1. melt-quenched amorphous Ta₀.₃₆Zr₀.₃₂La₀.₁₇Ti₀.₁₅O₂.₀₉₅: ML-r²SCAN+rVV10 (remark: a learned potential made the glass) formation energy -3.42 eV/atom